Surrogate-model predictions

Ca on Al's site next to Zn on Al's site in α-Al2O3 (R-3c) was studied in ML-estimated HSE06 (remark: shallow levels aren't counted), where its ε(2+/+) − E$_v$ equals 0.27 eV.

Within ML-predicted HSE06, an As dopant on a Hf site adjacent to a Be dopant on a Hf site in m-hafnium dioxide (remark: shallow levels aren't counted) is found to have an ε(+/−) − E$_v$ of 1.34 eV.

A Mg dopant on a C site adjacent to a P dopant on a C site in 4H-carborundum (P6$_3$mc) was studied in surrogate HSE06 (remark: shallow levels aren't counted), where its ε(+/0) − E$_v$ equals 1.24 eV.